A fitted model's guesses for known or invented materials (not first-principles results).

Calculations on PdYP (F-43m) with ML-r2SCAN, quasi-harmonic to first order yield a mean linear thermal expansion coefficient at 300 K from r2SCAN of 11.7 10⁻⁶/K.
Calculations on P63/mmc MnSb(10-10) on F-43m ScAuSn(110) with ML-r2SCAN+rVV10 (remark: this method failed a lab check) yield a work of separation W_sep of 1.68 J m⁻².